Estimated by a model fitted to DFT

Compound & Space group & Case & Method & Remark & Result \\
\hline
baddeleyite (ZrO2) & - & Ga on the O site beside an Al_Zr substitution & ML-predicted HSE06 & - & binding energy for all-neutral constituents 3.97 eV \\
monoclinic HfO2 & P21/c & nearest-neighbor pair of a Mn interstitial and Mg in place of one Hf atom & ML-estimated HSE06 & shallow levels aren't counted & location of ε(-1/-2) above the valence band edge 4.13 eV \\
alpha-Al2O3 & R-3c & nearest-neighbor pair of a chlorine atom at an interstitial site and yttrium at an aluminum site & estimated HSE06 & shallow levels aren't counted & ε(0/-1) referenced to the valence band edge 4.45 eV \\
3C-SiC & - & Be-on-C substitution next to O on the C sublattice & surrogate HSE06 & - & complex binding energy for total charge +2 0.82 eV \\
silicon & - & nearest-neighbor pair of an extra, interstitial Fe atom and a Cr_i interstitial & surrogate HSE06 & - & neutral-state association energy 0.56 eV \\
wurtzite GaN & - & substitutional F on the N site adjacent to one S atom in place of a host N atom & estimated HSE06 & shallow levels aren't counted & energy of the +3/+1 transition above the valence band top 1.94 eV \\
β-Ga2O3 & C2/m & B-on-Ga substitution and one O atom in an interstitial position side by side & ML-estimated HSE06 & - & binding energy (positive if they attract) (Fermi level at the conduction band's bottom) 0.63 eV \\
cubic Sc2O3 & Ia-3 & Hf_Sc-P_Sc complex & ML-estimated HSE06 & shallow levels aren't counted & thermodynamic charge transition level (+1/-1) from the valence band 4.58 eV \\